Machine-learning estimates, not calculations

## Sb₂S₃ (100) [Pnma] grown on BiAlO₃ (112̄0) [R3c]
ML-estimated r2SCAN+rVV10 results
work of separation W_sep: 0.59 J m⁻²